Compound; Functional; Remark; Effective workfunction Φ_eff [eV]
Ru₃Pd/a-ZrO₂; ML-r2SCAN; "a learned potential made the glass; this method failed a lab check"; 4.53
Ta₃Mo/a-Al₂O₃; ML-r2SCAN; "a learned potential made the glass; this method failed a lab check"; 3.90